Surrogate-model predictions

Al2O3 (R-3c), C migration by the vacancy mechanism, corundum, on O's site, paired with a vacancy of O, charge +2 by estimated r2SCAN meta-GGA → migration barrier 2.58 eV
C (Fd-3m), Cr migration by the interstitial mechanism, diamond-cubic, charge 0 by ML-estimated HSE06 hybrid DFT → migration barrier 2.56 eV
monoclinic zirconia, W hopping between interstitial positions, q=+4 by ML-estimated r2SCAN meta-GGA → migration barrier 2.49 eV
ZnO (P63mc), Mo migration by the interstitial mechanism, wurtzite, charge +4 by ML-r2SCAN meta-GGA → migration barrier 1.35 eV
rutile titanium dioxide, Ti-vacancy-assisted migration of Ti-site Fe, q=-5 by ML-estimated HSE06 hybrid DFT → migration barrier 1.66 eV
aluminum arsenide (AlAs), Br hopping between interstitial positions, q=-1 by surrogate r2SCAN meta-GGA → migration barrier 1.11 eV
4H-silicon carbide, Si-vacancy-assisted migration of Si-site S, q=+2 by estimated HSE06 hybrid DFT → migration barrier 6.45 eV
monoclinic hafnium oxide, In hopping between interstitial positions, q=+1 by ML-predicted HSE06 hybrid DFT → migration barrier 2.2 eV